# Neural-network predictions for known or invented materials (not first-principles results)

* La₂CuFe₅ in Cmcm, No. 63: ML-r²SCAN estimated band gap 0.00 eV
* ordered LaTa₀.₅Nb₀.₅O₄ in C2, No. 5: ML-r2SCAN, quasi-harmonic to first order mean linear thermal expansion at 300 K by r2SCAN 11.6 10⁻⁶/K
* cubic CoSi(110)/tetragonal PbTiO₃(100) junction: ML-r2SCAN+rVV10 (remark: this method failed a lab check) work of separation 1.27 J/m²
* Ge₂TmSbO₆ in C2/c, No. 15: ML-r²SCAN bulk modulus 62 GPa